Output of a DFT surrogate (not first-principles results)

With ML-r2SCAN+rVV10, we obtain for trigonal Mg3Sb2(0001)/trigonal CaZn2As2(0001) a shortest film–substrate distance of 2.62 Å. Calculations on Er2Cs3Cl9 (P-1) with ML-r2SCAN and r2SCAN+rVV10 yield a maximum polar-mode LO frequency ω_LO of 305 cm⁻¹. With ML-r2SCAN+rVV10, we obtain for CuPd(110) in contact with V2C(111) (ζ-Fe2N type) (remark: this method failed a lab check) a contact angle θ of 34 deg. Calculations on TiAl2PO6 (R3) with ML-r2SCAN+U and HSE06 yield an absolute infrared intensity of the most intense band of 2283 km/mol.